Neural-network predictions:

With ML-r2SCAN meta-GGA, we obtain for BaNiB2O5 in C2/c an electron Fröhlich coupling constant of 9.5.
With ML-r2SCAN meta-GGA, we obtain for Ac2H2TeS in P-3m1 an electron Fröhlich coupling constant of 1.15.